ML estimates for known or invented materials (not calculations):

compound, symmetry, method, Poisson's ratio σ
monoclinic Ru2Ti2O7, "C2/c, No. 15", ML-DFT-r2SCAN, 0.330
Hf2N, Pnma, ML-DFT-r2SCAN, 0.264
cubic HgTe6Mo4Au, "Pm-3m, No. 221", ML-DFT-r2SCAN, 0.343
Mg3Sc3Cu14Si4, Imm2, ML-DFT-r2SCAN, 0.286